Estimated by a model fitted to DFT

m-zirconia, hafnium at the zirconium position paired with the lithium interstitial | ML-estimated HSE06 (remark: shallow levels aren't counted) | (-1/+1) defect level above the top of the valence band 5.06 eV
orthorhombic hafnium oxide (Pca2$_1$), manganese at the hafnium position paired with tantalum at the hafnium position | estimated HSE06 | E$_b$ for Fermi energy at mid-gap (positive if bound) 0.5 eV
zinc-blende Si$_{0.5}$Ge$_{0.5}$ (F$\bar{4}$3m), bismuth at the germanium position paired with zinc at the silicon position, alloy in an ordered configuration | ML-predicted HSE06 | E$_b$ for neutral defects (positive if bound) 1.67 eV
monoclinic ordered Hf$_{0.5}$Zr$_{0.5}$O$_2$ (Pc), cadmium hopping between interstitial positions, ordered ferroelectric, neutral | surrogate r²SCAN | migration barrier 1.34 eV
rutile GeO2 (P42/mnm), Sc on Ge's site next to interstitial H | ML-predicted HSE06 (remark: shallow levels aren't counted) | (0/+1) defect level above the top of the valence band 0.23 eV
gallium nitride, lithium at the gallium position paired with tin at the gallium position | estimated HSE06 (remark: shallow levels aren't counted) | (-1/0) defect level above the top of the valence band 0.79 eV
Ge (Fd-3m), Fe migration by the interstitial mechanism, diamond-cubic, charge +2 | ML-r²SCAN | migration barrier 0.44 eV
hexagonal tantalum nitride (P$\bar{6}$m2), $\mathrm{V_{Ta}}$-mediated $\mathrm{B_{Ta}}$ diffusion, WC-type | ML-estimated r²SCAN | migration barrier 3.36 eV
tetragonal hafnium silicate (I4$_1$/amd), titanium hopping between interstitial positions, zircon-type, +1 charge state | ML-HSE06 | migration barrier 0.74 eV
α-quartz silica (P3$_2$21), magnesium at the silicon position paired with a silicon vacancy | surrogate HSE06 | E$_b$ for neutral defects (positive if bound) 3.58 eV
gallium arsenide, silicon at the gallium position paired with the lithium interstitial | estimated HSE06 (remark: shallow levels aren't counted) | (0/+2) defect level below the bottom of the conduction band 0.13 eV
beta-gallium oxide, carbon at the oxygen position paired with tantalum at the gallium position | surrogate HSE06 | E$_b$ for Fermi energy at the conduction band edge (positive if bound) 1.24 eV
rhombohedral LaAlO3 (R-3c), As on La's site next to Si on La's site | ML-HSE06 | E$_b$ for $\mathrm{As_{La}}^{-2}$ + $\mathrm{Si_{La}}^{-1}$ → ($\mathrm{As_{La}}$–$\mathrm{Si_{La}}$)$^{-3}$ (positive if bound) 1.25 eV
cubic silicon carbide (F$\bar{4}$3m), cobalt hopping between interstitial positions, 3C, +1 charge state | ML-r²SCAN | migration barrier 2.74 eV
hexagonal lanthanum oxide (P$\bar{3}$m1), germanium at the lanthanum position paired with the sodium interstitial | surrogate HSE06 | E$_b$ for $\mathrm{Ge_{La}}^{+1}$ + $\mathrm{Na_{i}}^{+1}$ → ($\mathrm{Ge_{La}}$–$\mathrm{Na_{i}}$)$^{+2}$ (positive if bound) 0.41 eV
monoclinic IGZO (P2/m), zinc-on-gallium antisite paired with a zinc vacancy, alloy in an ordered configuration | surrogate HSE06 | E$_b$ for $\mathrm{Zn_{Ga}}^{-1}$ + $\mathrm{V_{Zn}}^{-1}$ → ($\mathrm{Zn_{Ga}}$–$\mathrm{V_{Zn}}$)$^{-2}$ (positive if bound) -0.14 eV